Values estimated by a neural network for possibly hypothetical materials

When monolayer WSe2 on Zr(10-10) is calculated with ML-r2SCAN+rVV10, the ideal work of separation (unrelaxed) is 1.71 J m⁻². We ran ML-r2SCAN+rVV10 on monolayer Bi2Te3 in contact with Ag(110) and found that its ideal work of separation (unrelaxed) is 0.84 J m⁻². When monolayer HfS2 in contact with VN(100) is calculated with ML-r2SCAN+rVV10, the ideal work of separation (unrelaxed) is 0.75 J m⁻². We ran ML-r2SCAN+rVV10 on monolayer BiOI in contact with IrO2(110) and found that its ideal work of separation (unrelaxed) is 0.72 J m⁻². When monolayer PtS2 on TaN(110) is calculated with ML-r2SCAN+rVV10, the ideal work of separation (unrelaxed) is 4.00 J m⁻². We ran ML-r2SCAN+rVV10 on monolayer GeS in contact with Sb(01-12) and found that its ideal work of separation (unrelaxed) is 0.40 J m⁻². We ran ML-r2SCAN+rVV10 on monolayer TiS3 in contact with Zr(0001) and found that its ideal work of separation (unrelaxed) is 6.73 J m⁻². We ran ML-r2SCAN+rVV10 on monolayer ZrSe3 in contact with WSi2(110) and found that its ideal work of separation (unrelaxed) is 1.57 J m⁻². When monolayer MoTe2 in contact with Nb(110) is calculated with ML-r2SCAN+rVV10, the ideal work of separation (unrelaxed) is 1.54 J m⁻². We ran ML-r2SCAN+rVV10 on monolayer SnSe in contact with Zn(10-10) and found that its ideal work of separation (unrelaxed) is 0.57 J m⁻². When monolayer SnS2 in contact with NbN(100) is calculated with ML-r2SCAN+rVV10, the ideal work of separation (unrelaxed) is 2.91 J m⁻². We ran ML-r2SCAN+rVV10 on monolayer ZrNCl in contact with Ir(111) and found that its ideal work of separation (unrelaxed) is 0.38 J m⁻².